| formula | symmetry | case | functional | result |
|---|---|---|---|---|
| monoclinic SrMo2O12As2 | P2_1/c | - | ML-r²SCAN | electronic permittivity 3.60 |
| monoclinic Pd3Cu4GaZn4 | P2_1 | pair of Cu_Pd and Pd_Cu antisite defects, charge: 0 | ML-r²SCAN | energy to exchange two nearby atoms -0.05 eV |